Si/Si$_{0.75}$Ge$_{0.25}$ heterojunction, pseudomorphic on InP(110) / ML-HSE06 with spin–orbit coupling (remark: this method failed a lab check) / hole barrier from the first layer into the second -0.12 eV